Surrogate-model predictions

rutile GeO2, diffusing Mo interstitials in charge state +1; estimated r2SCAN; diffusion barrier: 1.34 eV
monoclinic HfO2, nearest-neighbor pair of interstitial O and La on the Hf site; ML-estimated HSE06; pair binding energy (La_Hf(-1) + O_i(+2) → La_Hf–O_i(+1)): 1.25 eV
α-quartz SiO2 (P3221), nearest-neighbour configuration of Be occupying one Si site and an empty Si lattice site; surrogate HSE06; energy lowering upon pairing, Be_Si(0) + v_Si(0) → Be_Si–v_Si(0): 2.36 eV
hexagonal La2O3, nearest-neighbor pair of carbon replacing an oxygen atom and an As_La substitution; ML-HSE06; reaction energy gain for As_La(0) + C_O(+2) → As_La–C_O(+2): 3.14 eV
cubic Y2O3, In atom occupying an Y site beside B at an Y site; estimated HSE06 (remark: shallow levels aren't counted); transition level above valence band (-1/-2): 5.06 eV
Ga2O3 (C2/m), Se atom at an interstitial site carrying total charge 0, β-phase; ML-predicted HSE06; kinetic barrier to long-range diffusion: 0.32 eV
monoclinic ZrO2 (P21/c), Cd on Zr's site next to Ge on Zr's site; ML-HSE06 (remark: shallow levels aren't counted); ε(-1/-2) referenced to the valence band edge: 1.33 eV
bulk hexagonal BN, Co_i defect and the F interstitial on neighbouring sites; ML-HSE06; pair binding energy for a Fermi level at the valence band's top: 0.43 eV
C (Fd-3m), I migration by the interstitial mechanism, diamond-cubic, charge 0; ML-estimated r2SCAN; diffusion barrier: 5.68 eV
α-Al2O3, Be occupying one Al site directly beside F occupying one O site; ML-predicted HSE06; binding energy when E_F lies at the conduction band's bottom: 0.14 eV
Cu2O (Pn-3m), nearest-neighbour pair of one Ga atom in place of a host Cu atom and the Li_Cu substitutional defect; estimated HSE06; binding energy (positive if they attract) (Fermi level at mid-gap): 0.09 eV
hafnon, HfSiO4, K on Si's site next to Ti on Si's site; ML-predicted HSE06 (remark: shallow levels aren't counted); +1/-1 thermodynamic level (from VBM): 1.48 eV
Hf0.5Zr0.5O2 in hafnia's polar orthorhombic form, with Hf and Zr in alternate (001) planes, Li-on-Hf substitution and Sc on the Zr sublattice on neighbouring sites; estimated HSE06 (remark: shallow levels aren't counted); ε(+1/0) above the valence band maximum: 0.61 eV
YOF, +3 state of interstitial Mn atoms, rhombohedral; ML-predicted r2SCAN; migration barrier: 2.08 eV
wurtzite BeO, C-on-O substitution with Ge at a site normally held by Be as its nearest neighbour; surrogate HSE06 (remark: shallow levels aren't counted); +1/0 ionization level above the VBM: 3.3 eV
SiC (F-43m), tungsten migration by the interstitial mechanism, 3C, charge 0; ML-estimated HSE06; hopping barrier for long-range diffusion: 2.25 eV